Output of a DFT surrogate

compound; space group; system; functional; remark; result
Ta₃RhIrCuAl₃; P6̄; -; ML-r2SCAN; -; plasma frequency 2.53 eV
Ca4HfGeO8; P-4m2; -; ML-r2SCAN; -; formation energy -3.08 eV per atom
Zr(101̄0)/single-layer WSSe (Se side down); -; -; ML-r2SCAN+rVV10 with HSE06 band edges; this method failed a lab check; electron barrier 0.76 eV
a-HfO₂ with a largely disordered MgZn overlayer; -; -; ML-r2SCAN; a learned potential made the glass; unrelaxed work of separation 2.31 J/m²
a-HfO₂ with a Ta₃Tc overlayer; -; -; ML-r2SCAN; a learned potential made the glass; unrelaxed work of separation 3.28 J/m²
Pd₃B contact to InAs(100); -; -; ML-r2SCAN; -; interface energy 0.45 J/m²
Tl₂ReF₄Cl₂; F4̄3m; -; ML-r2SCAN+rVV10; -; mean electron effective mass 10.4 electron masses
Ca₂Ti₃O₈; R3̄m; -; ML-r2SCAN; -; formation energy -3.36 eV per atom
Fe5Al2Ge; I4/mmm; -; ML-r2SCAN; -; estimated band gap 0.00 eV
C₈H₁₂MgN₂O₈; P2₁/c; -; ML-r2SCAN+rVV10; -; shear modulus 13.9 GPa
hexagonal dinickel phosphide(0001) slab; -; -; an ML model of the study of adsorption in HSE06 (starting from r2SCAN's structures); -; adsorption energy of OH by HSE06 -0.12 eV
Td-MoTe₂/single-layer α-In₂Se₃ (tetrahedral In down); -; -; ML-r2SCAN+rVV10 with HSE06 band edges; this method failed a lab check; electron barrier 0.81 eV
a-(HfO₂)₀.₆₀₁(Lu₂O₃)₀.₁₅₆(ZrO₂)₀.₂₄₃; -; -; ML-r2SCAN+rVV10; a learned potential made the glass; Young's modulus 139 GPa
NaPdIrF₆; P3̄1c; -; ML-r2SCAN; -; mean electron effective mass 26.8 electron masses
a-Sb₂₃Se₆₄S₁₃; -; -; ML-HSE06; a learned potential made the glass; estimated gap without tail states 1.53 eV
IrPdSn2; P-3m1; (0001) surface; ML-RPBE; -; adsorption energy of O by RPBE 1.21 eV